Rh$_{2}$Mg$_{5}$Ca (space group Immm, orthorhombic) by ML-DFT (r2SCAN) => B$_{0}$ 55 GPa
amorphous SiO2/HfO2 with an oxide layer of 75% Lu and 25% Tc by ML-DFT (r2SCAN) (remark: a learned potential made the glass; this method failed a lab check; the HfO2 is largely crystalline) => ΔV$_{th}$ -0.218 V
Bi3O3(AsO4) (space group Cm) by ML-DFT (r2SCAN) => E$_{form}$ -1.33 eV per atom
rhombohedral cadmium chloride (0001)/NaCl-type lithium hydride (100) by ML-r2SCAN+rVV10 (remark: this method failed a lab check) => work of separation 0.18 J m-2
SnBaCl$_{6}$ (space group P2$_{1}$, monoclinic) by ML-r2SCAN+rVV10, averaged at 300 K => average effective mass of holes 4.4 mₑ
cubic yttrium antimonide (100)/rhombohedral bismuth telluride (0001) by ML-r2SCAN+rVV10 (remark: this method failed a lab check) => work of separation 0.43 J m-2
Ca2MgZnSb2N6 (space group R3m), (10-11) surface, from the bulk band edges by ML-hybrid DFT (HSE06) => valence band maximum below the vacuum level 4.63 eV
GaGeH$_{3}$CO$_{3}$ (space group P-1, triclinic), O vacancy diffusion, ion charge: -2, path: the easiest by ML-r2SCAN on a learned potential's paths => E$_{m}$ 1.00 eV
Cs2Mg3Br8 (space group C2/m) by ML-r2SCAN+rVV10 => electron band mass 0.36 mₑ
amorphous Ca49Hf34B17 oxynitride with 46% N by ML-r2SCAN+rVV10 (remark: a learned potential made the glass) => elastic modulus (E) 90 GPa
HgMg$_{17}$Te$_{12}$Se$_{6}$ (space group P-4m2, tetragonal) by ML-r2SCAN+rVV10 => estimated bandgap 2.07 eV
HfPd$_{2}$Te$_{3}$ (space group P2$_{1}$/m, monoclinic) by ML-r2SCAN+rVV10 => shear modulus G 14.4 GPa
HfTiO4 (space group I41/a), interstitial H by ML-hybrid DFT (HSE06) (remark: further charges may be stable) => (0/-1) acceptor level above the valence band 4.48 eV
CeLiFrO$_{3}$ (space group Cmcm, orthorhombic) by ML-DFT (r2SCAN) => estimated bandgap 2.47 eV
amorphous Al23Ge11Te34Se32 by an ML model of a learned potential => mass density 4.50 g/cm^3
AlGaAs$_{2}$(001)–IrGa interface by ML-r2SCAN with HSE06 band edges (remark: this method failed a lab check) => Φ$_{Bn}$ 0.90 eV
cubic thorium mononitride (100) deposited on cubic germanium telluride (100) by ML-r2SCAN+rVV10 with HSE06 band edges (remark: this method failed a lab check) => Φ$_{Bn}$ 0.10 eV
InGa$_{2}$Ni$_{3}$ (space group P4/mmm, tetragonal) by ML-DFT (r2SCAN) => Drude plasma frequency 6.38 eV
Zr$_{3}$TeO$_{8}$ (space group P1, triclinic), Te vacancy diffusion, ion charge: 3, path: the easiest by ML-r2SCAN on a learned potential's paths => E$_{m}$ 2.27 eV
RuPbBa$_{3}$O$_{6}$ (space group R-3c, rhombohedral) by ML-r2SCANh (remark: without LO-TO splitting) => highest optical phonon frequency at Γ 569 cm^-1
CuAl3As2Se2 (space group P-4m2), interstitial Li, in the growth that favours it most by ML-r2SCAN with HSE06 band edges (remark: further charges may be stable) => defect formation energy at mid-gap 1.10 eV
Cu$_{6}$In$_{2}$Li$_{2}$Sr$_{3}$Ge$_{3}$S$_{16}$ (space group P312, trigonal), (0001) surface, from the bulk band edges by ML-DFT (r2SCAN) => valence band maximum below the vacuum level 4.64 eV
PtNi$_{2}$Cs$_{2}$Se$_{4}$ (space group Fmmm, orthorhombic) by ML-DFT (r2SCAN) => isotropic average of the lattice thermal conductivity tensor at 300 K without isotopic disorder (phonon Boltzmann equation, r2SCAN meta-GGA) 1.85 W m-1 K-1
Pd$_{6}$Ni$_{2}$Al$_{2}$Ca (space group Pm, monoclinic) by ML-DFT (r2SCAN) => E$_{form}$ -0.53 eV per atom